Machine-learning estimates, not calculations

ML-HSE06 gives one Fe atom in place of a host Hf atom directly beside the Cd-on-Hf substitution in monoclinic HfO2 (remark: shallow levels aren't counted) a -3/-4 thermodynamic level (from VBM) of 3.88 eV.